formula, symmetry, functional, lowest plasmon frequency [eV]
Cu5 La5 Ni5 Si3 Y3, C2/m, ML-r2SCAN meta-GGA, 13.1
Ca1 Pd4 Sn5, Immm, ML-r2SCAN meta-GGA, 13.0